Estimates for ideal, clean interfaces

P-31c Ti3O(0001) on I4/mmm In(001)
functional: estimated r2SCAN+rVV10
work of separation W_sep: 2.74 J m-2

rhombohedral HgIn(11-20)/cubic Fe3O4(100) interface
functional: estimated r2SCAN+rVV10
work of separation W_sep: 1.06 J m-2

P4/mbm YB4(100) on R-3m SrCN2(01-12)
functional: estimated r2SCAN+rVV10
remark: this method failed a lab check: work of separation
work of separation W_sep: 1.22 J m-2

tetragonal SrCu2O2(100)/tetragonal Bi2O2Se(112) interface
functional: estimated r2SCAN+rVV10
work of separation W_sep: 0.96 J m-2

fcc Au(110)/cubic ScPt3(111) interface
functional: estimated r2SCAN+rVV10
work of separation W_sep: 2.84 J m-2

orthorhombic SrBi2Ta2O9(100)/cubic MgSe(100) interface
functional: estimated r2SCAN+rVV10
work of separation W_sep: 1.33 J m-2

I-43d Th3Sb4(110) on I4/mmm Ca4As2O(001)
functional: estimated r2SCAN+rVV10
work of separation W_sep: 0.89 J m-2

hcp Lu(10-10)/orthorhombic YGe3(021) interface
functional: estimated r2SCAN+rVV10
work of separation W_sep: 2.74 J m-2